# Estimates from a network trained on simulations for known or invented materials

[ML-r²SCAN+rVV10] In3BiO2 in Pmn21: vibrational free energy (200 K) = -0.6 meV/atom
[ML-r²SCAN+rVV10] trigonal MoBSe3 in P-3m1: vibrational free energy (200 K) = 35.6 meV/atom
[ML-r²SCAN+rVV10] orthorhombic PbTl4I6 in Pbam: vibrational free energy (200 K) = -46.0 meV/atom
[ML-r2SCAN] triclinic Y2Bi2TeMoO12 in P-1: vibrational free energy (200 K) = 50.4 meV/atom
[ML-r²SCAN+U] triclinic ordered CsSr0.5Ca0.5Br1.5Cl1.5 in P-1: vibrational free energy (200 K) = -24.9 meV/atom
[ML-r²SCAN+rVV10] monoclinic Ga4PdMgSe8 in C2: vibrational free energy (200 K) = 2.5 meV/atom
[ML-r2SCAN] rhombohedral SnCuF6 in R-3: vibrational free energy (200 K) = 36.6 meV/atom
[ML-r2SCAN] monoclinic ErCsI2O7 in P21/c: vibrational free energy (200 K) = 37.2 meV/atom
[ML-r2SCAN] cubic ordered Hg0.25Cd0.75S in P-43m: vibrational free energy (200 K) = -1.6 meV/atom
[ML-r2SCAN] MnFe2NiPd2 in P4/nmm: vibrational free energy (200 K) = 11.6 meV/atom
[ML-r²SCAN+rVV10] monoclinic TeS2 (tellurium disulfide) in C2: vibrational free energy (200 K) = 4.3 meV/atom
[ML-r2SCAN] CaPt in P63/mmc: vibrational free energy (200 K) = -9.9 meV/atom